Estimates, from a fitted model

Each compound, then its ML-estimated atomic volume [Å³]
Cs2NaIrC6N6 is 20.2
Tl3Nb2AsS11 is 24.7
SbP2C3SCl10 is 26.1
BaDyCuSe3 is 25.6
NiNd2P2H6O12 is 10.22
CsTl0.4Ga0.6F3 is 18.99
MnAs2H8Nd3O6 is 11.91
CaCo2 is 16.07
NaErP2Se6 is 24.9
TaCd2Al2 (space group I4/mmm) is 18.31
TlC6S7Cl3H2 (space group P21/c) is 19.19
NaH6C3BrN2 is 12.03
CsSmP4O12 is 14.56
HoWSi4 is 16.10